CsSmP4O12 [P21/c]; ML-r2SCAN, quasi-harmonic to first order; r2SCAN-calculated average linear thermal expansivity at T = 300 K: 10.3 ppm/°C
CuAlS2 [I212121]; ML-r²SCAN (remark: without LO-TO splitting); highest phonon wavenumber at q = 0 (without LO–TO splitting): 457 cm^-1
MgAl2SiP4 [P-1, no. 2]; ML-r2SCAN+rVV10; B0: 84 GPa
tetragonal CaO2(001)/monoclinic HfTe3(001); ML-r2SCAN+rVV10 (remark: this method failed a lab check); work of separation: 0.32 J/m2
Sr0.5Pb0.5HfO3–KTa0.25Nb0.75O3 heterointerface on BaHf0.75Ge0.25O3(001); an ML model of a dielectric-dependent hybrid + SOC (remark: this method failed a lab check); conduction-band offset (second layer minus the first layer): -2.00 eV
amorphous 61.3La2O3-38.7SiO2 (mol%); ML-r2SCAN+rVV10 (remark: a learned potential made the glass); energy of formation from the elements: -3.59 eV/atom
Ge3MoN3 [P-62m], (10-10) surface; ML-GGA-PBEsol; surface energy per unit area: 1.04 J/m2
Li3NiMnAlMo2O8 [C222, no. 21]; ML-r2SCAN+U; formation energy: -2.20 eV/atom
Ag(001)/LiNbO3(11−20) (lithium niobate type) stack; ML-r2SCAN+rVV10 (remark: this method failed a lab check); work of separation: 0.65 J/m2
BaAg2O4 [Pm]; ML-r²SCAN; εs: 11.1
bilayer Ta2AgS4; ML-r2SCAN+rVV10 (remark: this method failed a lab check); work of separation: 0.404 J/m2
SrPdIn2 [Cmcm]; ML-r²SCAN; average linear thermal expansivity at T = 300 K: 17.4 ppm/°C
CdZnSb2 [P31c, no. 159], Zn monovacancy, growth conditions giving the lowest defect formation energy; ML-r2SCAN with HSE06 band edges (remark: further charges may be stable); formation energy with the Fermi level at midgap: 0.40 eV
In(101) contact to 1L ZrS2; ML-r2SCAN+rVV10 with HSE06 band edges (remark: this method failed a lab check); Ec − EF at the interface: 0.28 eV
amorphous 70ZrO2-30TiO2 (mol%); ML-r2SCAN+rVV10 (remark: a learned potential made the glass); Young's modulus: 136 GPa
GaVO4 [Cmcm, no. 63], F-on-O substitution, growth conditions giving the lowest defect formation energy; ML-r2SCAN with HSE06 band edges (remark: further charges may be stable); formation energy with the Fermi level at midgap: 0.37 eV
InHfPSe6 [P6322, no. 182], (11-21) surface plane; ML-r2SCAN+rVV10; VBM depth below vacuum: 5.67 eV
Pm-3m CsPbF3(110) on F-43m CdTe(110); ML-r2SCAN+rVV10 with HSE06 band edges; valence-band offset (film minus the substrate): -0.72 eV
MnO2Cl2 (2L); ML-r2SCAN+rVV10 (remark: this method failed a lab check); work of separation: 0.215 J/m2
GaSb/GaAs0.0625Sb0.9375 on GaSb(110); ML-HSE06 + SOC (remark: this method failed a lab check); valence-band offset (first layer minus the second layer): 0.02 eV
Ni with C in solid solution (400 K); ML-r²SCAN; GB segregation free energy: -0.82 eV
4H-SiC channel with an a-P0.6Y0.4O2.1 dielectric; ML-r2SCAN with hybrid band edges (remark: a learned potential made the glass; this method failed a lab check); CBO (insulator relative to the semiconductor): 3.12 eV
K3LaTe2O9 [P2/m, no. 10]; ML-r²SCAN; predicted energy band gap: 2.72 eV
orthorhombic CaZrO3(010)/vacancy-ordered double perovskite Cs2ZrCl6(100) heterostructure; ML-r2SCAN+rVV10 with HSE06 band edges; valence-band offset (film minus the substrate): 1.17 eV